Ga4GeO8(20-1) on top of BiGaO3(001) was studied in ML-r²SCAN+rVV10 with HSE06 band edges, where its conduction offset (film less substrate) equals -0.19 eV.

Se(10-10) on top of HfSe2(0001) was studied in ML-r²SCAN+rVV10 with HSE06 band edges, where its conduction offset (film less substrate) equals 0.94 eV.